# Learned estimates of DFT results for known or invented materials

Compound & Space group & Theory & 12 component of the elastic stiffness tensor in Voigt notation [GPa] \\
\hline
NbRhGe & Pnma & ML-r2SCAN meta-GGA & 177 \\
barium aluminate (BaAl2O4) & Cm & ML-r²SCAN+U & 57 \\